| Formula | Symmetry | Functional | Remark | Result |
|---|---|---|---|---|
| gallium-silicon-tellurium-selenium glass (21 at.% Ga, 6 at.% Si, 23 at.% Te and 50 at.% Se) | - | ML-r2SCAN+D3 | a learned potential made the glass | estimated Eg excluding tail states 1.29 eV |
| Hg3V4Te12I2 | P-1 | ML-r2SCAN+rVV10 | - | shear elastic modulus 10.7 GPa |